Formula	Space group	Method	Remark	Result
Ti3Ir–α-Ga2O3(0001) interface	-	ML-r²SCAN with HSE06 band edges	this method failed a lab check	Ec − EF at the interface -0.02 eV
Hg2MgSe3	Cmc21	ML-DFT-r2SCAN	-	bulk modulus B0 49.2 GPa